Learned estimates of DFT results for possibly hypothetical materials (not simulated directly):

SrAuP (space group P-6m2); ML-r2SCAN; bulk-to-shear modulus ratio: 1.8
HfAs2 (space group Pnnm); ML-r2SCAN; bulk-to-shear modulus ratio: 1.6
SrZnNiO3 (space group C2/m); ML-r²SCAN+U; bulk-to-shear modulus ratio: 2.3
Pr5Fe2Zn6 (space group R-3m); ML-r2SCAN; bulk-to-shear modulus ratio: 2.3
RbMn(SeO4)2 (space group P-1); ML-r2SCAN; bulk-to-shear modulus ratio: 1.5
Cr6MnZn5 (space group Immm); ML-r2SCAN; bulk-to-shear modulus ratio: 1.6
Sr3La3Ni16Au2 (space group R3m); ML-r2SCAN; bulk-to-shear modulus ratio: 2.7
TiWO2(PO4)2 (space group Pmn21); ML-r²SCAN+U; bulk-to-shear modulus ratio: 1.7
Li2CdW2O8 (space group P-1); ML-r2SCAN; bulk-to-shear modulus ratio: 2.1
W4Al2C (space group Fd-3m); ML-r2SCAN; bulk-to-shear modulus ratio: 1.9
MgZnSe2 (space group Pna21); ML-r2SCAN; bulk-to-shear modulus ratio: 2.7
Be2Si2As3P (space group C2); ML-r2SCAN; bulk-to-shear modulus ratio: 1.3
MgZnSnO4 (space group P4/mmm); ML-r2SCAN; bulk-to-shear modulus ratio: 2.2
ZrMn2Cu (space group I4/mmm); ML-r2SCAN; bulk-to-shear modulus ratio: 2.1
DyCrSi2 (space group Cmcm); ML-r2SCAN; bulk-to-shear modulus ratio: 1.4
BaLiZn3IrO2 (space group P2/m); ML-r2SCAN; bulk-to-shear modulus ratio: 2.3
Ga3O4F (space group Cc); ML-r2SCAN; bulk-to-shear modulus ratio: 2.2
Ca2AlCoO6 (space group Fm-3m); ML-r2SCAN; bulk-to-shear modulus ratio: 1.7
Mg4FeCu4W3Au12 (space group P-3m1); ML-r2SCAN; bulk-to-shear modulus ratio: 3.5
TmMnCd (space group P-62m); ML-r2SCAN; bulk-to-shear modulus ratio: 1.9
Al10Zn3BPd2 (space group P6/mmm); ML-r2SCAN; bulk-to-shear modulus ratio: 2.1
La3Sm6BiSb2S6 (space group P63/mmc); ML-r²SCAN+rVV10; bulk-to-shear modulus ratio: 1.7
MgSc2Ti3Pd6 (space group P3); ML-r2SCAN; bulk-to-shear modulus ratio: 3.9
CsHB2P2O9 (space group P21/c); ML-r2SCAN; bulk-to-shear modulus ratio: 1.4
LaTc2Sn2 (space group Imma); ML-r2SCAN; bulk-to-shear modulus ratio: 2.3
NaZn2AlS4 (space group I-42m); ML-r²SCAN+rVV10; bulk-to-shear modulus ratio: 2.6
Sr3Y2Hf3Mg2Se14 (space group P-3m1); ML-r²SCAN+rVV10; bulk-to-shear modulus ratio: 2.1
Sr4Zn5In25Pt20 (space group Immm); ML-r2SCAN; bulk-to-shear modulus ratio: 3.1
Sc3Mn12Al27MoIr (space group I4/mmm); ML-r2SCAN; bulk-to-shear modulus ratio: 1.3
La3GdIrO6 (space group C2/c); ML-r2SCAN; bulk-to-shear modulus ratio: 2.8
ScTi9RhC8Se (space group Pmm2); ML-r2SCAN; bulk-to-shear modulus ratio: 1.5
Ag2GeSeS2 (space group Imm2); ML-r²SCAN+rVV10; bulk-to-shear modulus ratio: 4.3